{"formula": "triclinic La4Po3O12", "sg": "P1", "case": "aluminum atom occupying a polonium lattice site (Al(Po))", "xc": "ML-r2SCAN with HSE06 band edges", "remark": "further charges may be stable", "acceptor ionization energy (0/-1) [eV]": 0.9}
{"formula": "Li2AlGaTe4", "sg": "Cmcm", "case": "Li vacancy", "xc": "ML-HSE06", "remark": "further charges may be stable", "acceptor ionization energy (0/-1) [eV]": 0.2}
{"formula": "orthorhombic Ag2ZrSe2O6F2", "sg": "Cmce", "case": "ruthenium atom occupying a zirconium lattice site (Ru(Zr))", "xc": "ML-DD-RSH-CAM", "remark": "further charges may be stable", "acceptor ionization energy (0/-1) [eV]": 2.0}
{"formula": "tetragonal rubidium copper hafnium selenide (Rb2Cu2HfSe4)", "sg": "P42/mcm", "case": "rubidium monovacancy (V(Rb))", "xc": "ML-r2SCAN with HSE06 band edges", "remark": "further charges may be stable", "acceptor ionization energy (0/-1) [eV]": 0.3}
{"formula": "monoclinic calcium manganese sulfide (Ca5MnS6)", "sg": "C2/m", "case": "lithium atom occupying a manganese lattice site (Li(Mn))", "xc": "ML-r2SCAN+rVV10 with HSE06 band edges", "remark": "further charges may be stable", "acceptor ionization energy (0/-1) [eV]": 0.6}
{"formula": "SrB2Se4", "sg": "R-3", "case": "F on Sr's site", "xc": "ML-r2SCAN+rVV10 with HSE06 band edges", "remark": "further charges may be stable", "acceptor ionization energy (0/-1) [eV]": 0.8}
{"formula": "cubic platinum phosphide (PtP2)", "sg": "Pa-3", "case": "zinc atom occupying a phosphorus lattice site (Zn(P))", "xc": "ML-DD-RSH-CAM", "remark": "further charges may be stable", "acceptor ionization energy (0/-1) [eV]": 0.0}
{"formula": "orthorhombic SnB4S7", "sg": "Pmn21", "case": "nickel atom occupying a boron lattice site (Ni(B))", "xc": "ML-r2SCAN with HSE06 band edges", "remark": "further charges may be stable", "acceptor ionization energy (0/-1) [eV]": 0.9}
{"formula": "Zn2SnSiP4", "sg": "I-4", "case": "Al on Sn's site", "xc": "ML-r2SCAN with HSE06 band edges", "remark": "further charges may be stable", "acceptor ionization energy (0/-1) [eV]": 0.0}
{"formula": "orthorhombic La3SbO3", "sg": "Fmmm", "case": "oxygen-on-antimony antisite (O(Sb))", "xc": "ML-HSE06", "remark": "further charges may be stable", "acceptor ionization energy (0/-1) [eV]": 0.7}
{"formula": "Zn2AlO2N", "sg": "Cmc21", "case": "Fe on Zn's site", "xc": "ML-DD-RSH-CAM", "remark": "further charges may be stable", "acceptor ionization energy (0/-1) [eV]": 4.8}
{"formula": "tetragonal ZrO2", "case": "niobium atom occupying a zirconium lattice site (Nb(Zr))", "xc": "ML-r2SCAN with HSE06 band edges", "remark": "further charges may be stable", "acceptor ionization energy (0/-1) [eV]": 4.5}
{"formula": "anti-La2O3-type Mg3Sb2", "case": "sodium atom occupying a magnesium lattice site (Na(Mg))", "xc": "ML-r2SCAN+rVV10 with HSE06 band edges", "remark": "further charges may be stable", "acceptor ionization energy (0/-1) [eV]": 0.0}
{"formula": "CdSnAsP", "sg": "Cc", "case": "Zn on Cd's site", "xc": "ML-HSE06", "remark": "further charges may be stable", "acceptor ionization energy (0/-1) [eV]": 1.3}
{"formula": "orthorhombic CdSiAsP", "sg": "I212121", "case": "lithium atom occupying a cadmium lattice site (Li(Cd))", "xc": "ML-HSE06", "remark": "further charges may be stable", "acceptor ionization energy (0/-1) [eV]": 0.0}
{"formula": "monoclinic As2SeS2", "sg": "P21/c", "case": "fluorine atom occupying a selenium lattice site (F(Se))", "xc": "ML-HSE06", "remark": "further charges may be stable", "acceptor ionization energy (0/-1) [eV]": 1.4}
{"formula": "tetragonal CH14CoN11O7", "sg": "I41md", "case": "nitrogen monovacancy (V(N))", "xc": "ML-r2SCAN+rVV10 with HSE06 band edges", "remark": "further charges may be stable", "acceptor ionization energy (0/-1) [eV]": 2.9}
{"formula": "CaBi2ZrO6", "sg": "R3", "case": "Cr on Zr's site", "xc": "ML-r2SCAN with HSE06 band edges", "remark": "further charges may be stable", "acceptor ionization energy (0/-1) [eV]": 1.7}
{"formula": "tetragonal CdAg2GeSe4", "sg": "I-42m", "case": "phosphorus atom occupying a selenium lattice site (P(Se))", "xc": "ML-r2SCAN+rVV10 with HSE06 band edges", "remark": "further charges may be stable", "acceptor ionization energy (0/-1) [eV]": 0.6}
{"formula": "KMgP3O9", "sg": "P-6c2", "case": "Li on Mg's site", "xc": "ML-r2SCAN with HSE06 band edges", "remark": "further charges may be stable", "acceptor ionization energy (0/-1) [eV]": 1.9}
{"formula": "orthorhombic potassium silver zinc chloride (KAg3Zn2Cl8)", "sg": "Pmn21", "case": "nickel atom occupying a silver lattice site (Ni(Ag))", "xc": "ML-r2SCAN with HSE06 band edges", "remark": "further charges may be stable", "acceptor ionization energy (0/-1) [eV]": 3.4}
{"formula": "CaPbSe2", "sg": "P4/mmm", "case": "Li on Pb's site", "xc": "ML-HSE06", "remark": "further charges may be stable", "acceptor ionization energy (0/-1) [eV]": 0.0}
{"formula": "ZnBeGe2N4", "sg": "I-4", "case": "C on N's site", "xc": "ML-r2SCAN with HSE06 band edges", "remark": "further charges may be stable", "acceptor ionization energy (0/-1) [eV]": 1.6}
{"formula": "monoclinic magnesium zinc beryllium sulfide (Mg4Zn11BeS16)", "sg": "Cm", "case": "lithium atom occupying a magnesium lattice site (Li(Mg))", "xc": "ML-HSE06", "remark": "further charges may be stable", "acceptor ionization energy (0/-1) [eV]": 0.4}